Estimated by a model fitted to DFT

| crystal | method | remark | work of separation [J/m²] |
|---|---|---|---|
| Cd(0001) on AlN(11−20) (wurtzite structure) | ML-estimated r2SCAN+rVV10 | this method failed its lab check | 0.85 |
| film of Fd-3m LiGa (100) on P42/mnm MgH2 (100) | ML-estimated r2SCAN+rVV10 | this method failed a lab check: work of separation | 0.8 |
| film of P4/nmm BiOBr (001) on R-3m RbLaS2 (10-14) | ML-estimated r2SCAN+rVV10 | - | 0.32 |
| film of Cmcm VB (010) on Fd-3m PrPt2 (100) | ML-estimated r2SCAN+rVV10 | - | 3.87 |